{"compound": "O4ScW(010) surface", "space_group": "Cmmm", "system": "from the bulk band edges", "method": "ML-r2SCAN+U", "IP [eV]": 6.09}
{"compound": "Na2LiAlAs2", "space_group": "Cmce", "system": "(100) surface, from the bulk band edges", "method": "ML-r2SCAN", "IP [eV]": 3.22}
{"compound": "BaSbSe(001) surface", "space_group": "P2_1/c", "system": "from the bulk band edges", "method": "ML-HSE06", "IP [eV]": 3.79}
{"compound": "Li4FeSi2O7", "space_group": "P-1", "system": "(110) surface, from the bulk band edges", "method": "ML-HSE06", "IP [eV]": 4.88}
{"compound": "C8H10Cu2I3NO2(10-2) surface", "space_group": "P-1", "system": "from the bulk band edges", "method": "ML-HSE06", "IP [eV]": 5.23}
{"compound": "Bi2Cl16Fr3La2Rb(11-20) surface", "space_group": "R3m", "system": "from the bulk band edges", "method": "ML-r2SCAN+rVV10", "IP [eV]": 7.13}
{"compound": "Cd2HfO6Pb(11-23) surface", "space_group": "R3", "system": "from the bulk band edges", "method": "ML-HSE06", "IP [eV]": 7.65}
{"compound": "BaDy2CaO5", "space_group": "Immm", "system": "(010) surface, from the bulk band edges", "method": "ML-HSE06", "remark": "4f levels left out", "IP [eV]": 6.24}
{"compound": "Mn2O12P2S2Zn(010) surface", "space_group": "P-1", "system": "from the bulk band edges", "method": "ML-r2SCAN+U", "IP [eV]": 7.26}
{"compound": "KCdSnBr5", "space_group": "P-1", "system": "(010) surface, from the bulk band edges", "method": "ML-r2SCAN+rVV10", "IP [eV]": 6.12}
{"compound": "SnTe(013) surface", "space_group": "Pnma", "system": "from the bulk band edges", "method": "ML-HSE06", "IP [eV]": 4.58}
{"compound": "As18Ba14Sn7Tc(11-1) surface", "space_group": "P2_1/c", "system": "from the bulk band edges", "method": "ML-r2SCAN+rVV10", "IP [eV]": 3.33}
{"compound": "Se4SrY2(110) surface", "space_group": "Fd-3m", "system": "from the bulk band edges", "method": "ML-HSE06", "IP [eV]": 5.99}
{"compound": "F6MgMnNa2(010) surface", "space_group": "Pna2_1", "system": "from the bulk band edges", "method": "ML-HSE06", "IP [eV]": 6.67}
{"compound": "Cs2S5ScSmZn(210) surface", "space_group": "P-43m", "system": "from the bulk band edges", "method": "ML-r2SCAN+rVV10", "remark": "4f levels left out", "IP [eV]": 4.94}
{"compound": "C10H22O4", "space_group": "P21/c", "system": "(001) surface, from the bulk band edges", "method": "ML-r2SCAN+rVV10", "IP [eV]": 5.94}